A fitted model's guesses.

Calculations on Ba2 Cr1 Fe1 O5 (P-62m, No. 189) with ML-r²SCAN+U+rVV10 yield a rigidity modulus of 59 GPa. Calculations on Si0.5Ge0.5/Si0.84375Ge0.15625 on Ge(110) with ML-HSE06 + spin-orbit coupling (remark: this method failed a lab check) yield a valence band lineup (Si0.5Ge0.5 measured from Si0.84375Ge0.15625) of 0.17 eV. Calculations on Ge1 Li1 Pt1 (Pnma, No. 62) with ML-DFT (PBEsol) yield a formation energy per atom of -0.63 eV atom⁻¹. With ML-r2SCAN meta-GGA, we obtain for Fe79Ti5P16 glass (at.%) (remark: a learned potential made the glass) a mass density (ρ) of 7.06 g/cm^3. Calculations on BaHf0.5Sn0.5O3/La0.5Y0.5Al0.5Lu0.5O3 on LaGa0.75Sc0.25O3(001) with an ML model of a dielectric-dependent hybrid + spin-orbit coupling (remark: this method failed a lab check) yield a conduction band lineup (La0.5Y0.5Al0.5Lu0.5O3 measured from BaHf0.5Sn0.5O3) of 0.78 eV. Calculations on Au1 Bi4 Re3 (Pbca, No. 61) with ML-r2SCAN meta-GGA yield a bulk modulus of 43.2 GPa. Calculations on Ta2Ni on diamond(110) with ML-r²SCAN with HSE06 band edges (remark: this method failed a lab check) yield an Ec − EF at the interface of 4.34 eV. With ML-r2SCAN meta-GGA, we obtain for Hf7 Se2 Zn2 (Imm2, No. 44) a predicted bandgap energy of 0.00 eV. With an ML model of the study of adsorption in HSE06+D4 (starting from r²SCAN+rVV10's structures), we obtain for the (111) face of Ni a HSE06-D4 Ead of H of -0.64 eV. With ML-HSE06 hybrid DFT, we obtain for B1 Hf2 K1 Te2 (P-3m1, No. 164) a predicted bandgap energy of 0.00 eV. With ML-r2SCAN meta-GGA, we obtain for Cs1 O8 Pu1 S1 W1 (I-4, No. 82) an effective mass of holes of 48 m_e. With ML-r2SCAN meta-GGA, we obtain for Al2 O5 Ti1 (Pnnm, No. 58) a static relative permittivity of 14.5. With ML-r²SCAN+rVV10, we obtain for the GaGeS homobilayer (remark: this method failed a lab check) a work of separation W_sep of 0.253 J m⁻². Calculations on the (001) face of Cu1 Nb1 O4 (C2/m, No. 12) with ML-r2SCAN meta-GGA yield a surface energy per unit area of 0.53 J m⁻². With ML-r2SCAN meta-GGA, we obtain for the (110) face of Ge1 Mn1 Pt2 (Cmcm, No. 63) a vacuum work function of 4.45 eV. With ML-HSE06 hybrid DFT, we obtain for Si21Se34S45 glass (at.%) (remark: a learned potential made the glass) a predicted electronic gap not counting tail states of 3.03 eV.